According to ML-r2SCAN, the (102) facet of BaAl3InN2 (barium aluminum indium nitride) (space group P4/nmm) has a specific surface energy of 0.57 J/m².